Values estimated by a neural network for real and hypothetical materials

Au(111) on AlAs(100) by ML-r2SCAN+rVV10 with HSE06 band edges (remark: this method failed a lab check) -> electron barrier 1.16 eV